Predictions of a model fitted to DFT for known or invented materials (not first-principles results).

BaMgRhGe in P4/nmm
functional: ML-r2SCAN+rVV10
mean imaginary dielectric constant ε₂ due to interband transitions at wavelengths of 800 to 2500 nm: 26.2

Ti8Nb2CuGe4W3 in C2
functional: ML-DFT (r2SCAN)
lowest plasma frequency ωp: 1.97 eV

TbYSiSn₆O₁₁ in R3c
functional: ML-r2SCANh, of the electrons alone, at long wavelengths
birefringence δ: 0.034

GaScTe2 in P-6m2
functional: ML-r2SCAN+rVV10
zero-point energy (ZPE): 23.0 meV atom⁻¹